RbCoF4 in I41md by ML-r2SCAN+U → bulk modulus 48.1 GPa
InTaOBr2Cl2 in C2 by ML-HSE06 → estimated band gap 1.95 eV
LaFe2CuSi5Ru2 in C2/m by ML-r2SCAN → plasma frequency 2.10 eV
CoSbSe in Pmn21 by ML-r2SCAN, quasi-harmonic to first order → mean linear thermal expansion at 300 K by r2SCAN 10.0 10⁻⁶/K
BaSnO3/SrZr0.5Ge0.5O3 heterojunction grown on Ba0.5Sr0.5ZrO3(001) by an ML model of a dielectric-dependent hybrid+SOC (remark: this method failed a lab check) → electron barrier from the first layer into the second 3.30 eV
monoclinic Sb2Se3 in No. 12, substitutional Cu on the Sb site (Cu_{Sb}), in the growth regime where the defect forms most readily by ML-r2SCAN+rVV10 with HSE06 band edges (remark: further charges may be stable) → formation energy with Fermi level in mid gap 0.27 eV
crystalline Ta3ZrC4/a-ZrO2 by ML-r2SCAN (remark: a learned potential made the glass; this method failed a lab check) → effective work function 3.86 eV
monoclinic Ga3AlO6 in No. 14, antisite Al on the Ga sublattice (Al_{Ga}), in the growth regime where the defect forms most readily by ML-r2SCAN with HSE06 band edges (remark: further charges may be stable) → formation energy with Fermi level in mid gap -0.03 eV
CaSmAlO4 in I4mm, at 300 K by ML-r2SCAN+U → isotopically pure lattice thermal conductivity 6.8 W/(m K)
SiSeS in P21/c, F on S's site by ML-HSE06 (remark: further charges may be stable) → transition level above valence band (+1/0) 1.62 eV
Sb(0001) on ZrO2(110) (polar orthorhombic hafnia structure) by ML-r2SCAN+rVV10 with HSE06 band edges → electron barrier 2.85 eV
amorphous Fe66B25P9 by ML-r2SCAN (remark: a learned potential made the glass) → formation energy -0.06 eV/atom
CuScTe in P-3 by ML-r2SCAN+rVV10 → formation energy -0.77 eV/atom
orthorhombic ThZrIn3O3F11 in No. 70 by ML-HSE06 → electronic permittivity 2.85
amorphous (SnO2)0.79(GeO2)0.11(SiO2)0.1 by ML-r2SCAN+rVV10 (remark: a learned potential made the glass) → Young's modulus 111 GPa
hexagonal C in No. 194, dilute limit of Sc doping by ML-r2SCAN+rVV10 → heat of solution from its element 5.05 eV